Machine-learning estimates, not calculations

When the PdTe(10-10)/Nb5Se4(100) interface is calculated with estimated r²SCAN+rVV10, the interface separation energy is 0.52 J m-2.

When the YGe(001)/HfIr3(100) interface is calculated with estimated r²SCAN+rVV10, the interface separation energy is 4.14 J m-2.

When P3121 IrGe4(10-11) on P42/mnm TiO2(100) is calculated with estimated r²SCAN+rVV10 (remark: this method failed a lab check: work of separation), the interface separation energy is 0.64 J m-2.

When the LaNi2(110)/CuInTe2(110) interface is calculated with estimated r²SCAN+rVV10 (remark: this method failed a lab check: work of separation), the interface separation energy is 1.91 J m-2.

We ran estimated r²SCAN+rVV10 on the Ti5Si3(10-10)/Zn(10-10) interface and found that its interface separation energy is 3.3 J m-2.

When Pnma PtGe(001) on P4mm BaTiO3(100) is calculated with estimated r²SCAN+rVV10 (remark: this method failed a lab check: work of separation), the interface separation energy is 1.27 J m-2.

We ran estimated r²SCAN+rVV10 on the Zr3O(0001)/GeS(100) interface (remark: this method failed a lab check: work of separation) and found that its interface separation energy is 2.97 J m-2.

When TiAl(101)/NbC(110) is calculated with estimated r²SCAN+rVV10 (remark: this method has passed no lab check, and failed one on pairs that react), the work of interfacial separation per unit area is 4.14 J m-2.

When I41/amd Sn(100) on Pm-3m ZrIr3(100) is calculated with estimated r²SCAN+rVV10, the interface separation energy is 3.92 J m-2.

When the Fe4N(100)/Cu(100) interface is calculated with estimated r²SCAN+rVV10, the interface separation energy is 3.42 J m-2.

We ran estimated r²SCAN+rVV10 on the NdOCl(001)/ZnGeAs2(100) interface and found that its interface separation energy is 0.41 J m-2.

When the NbIr3(110)/NdSF(001) interface is calculated with estimated r²SCAN+rVV10 (remark: this method failed a lab check: work of separation), the interface separation energy is 2.2 J m-2.